Crystal & Symmetry & Case & Functional & Remark & Result \\
\hline
lead scandium aluminum sulfide (PbScAlS4) & C2/m & - & ML-r2SCAN meta-GGA & - & electron effective mass 0.95 m_0 \\
hafnium zinc antimonide (Hf2ZnSb) & Cmcm & - & ML-r2SCAN meta-GGA & - & estimated Eg 0.00 eV \\
potassium lanthanum tantalum oxide (KLa2TaO6) & C2/m & - & ML-r2SCAN meta-GGA & without LO-TO splitting & highest optical phonon frequency at Γ 774 cm⁻¹ \\
C18H14F4N2O2 & P-1 & - & ML-r2SCAN+rVV10 & - & shear elastic modulus 5.8 GPa \\
InxGa1−xAs (x = 0.375)/In0.1875Al0.0625Ga0.75As0.75Sb0.25 heterostructure, coherently strained to (001)-oriented GaAs & - & - & ML-HSE06 with spin–orbit coupling & this method failed a lab check & ΔEv (first layer relative to the second layer) -0.28 eV \\
Nb2O5(100) (B-type pentoxide type)/Ce(111) interface & - & - & ML-r2SCAN+rVV10 with HSE06 band edges & - & Schottky barrier Φn 0.35 eV \\
MoTe2O6 & P-1 & - & ML-r2SCAN+U & - & effective mass (holes) 2.23 m_0 \\
In0.125Al0.5625Ga0.3125N/AlxGa1−xN (x = 0.5625) heterostructure, coherently strained to (0001)-oriented ZnO & - & - & ML-HSE06 with spin–orbit coupling & this method failed a lab check & ΔEv (first layer relative to the second layer) 0.02 eV \\
Y2O3(110) (bixbyite type)/Ba(110) interface & - & - & ML-r2SCAN+rVV10 & this method failed a lab check & ideal work of separation 0.90 J m-2 \\
silver lanthanum platinum oxide (AgLaPt2O4) & P4_2/mmc & (100) facet & ML-r2SCAN meta-GGA & - & surface formation energy 1.08 J m-2 \\
Zn5In2Te8 & C2 & - & ML-HSE06 hybrid DFT & - & estimated Eg 1.71 eV \\
single-layer BiOCl/Fe(110) & - & - & ML-r2SCAN+rVV10 & - & Wad (unrelaxed) 0.65 J m-2 \\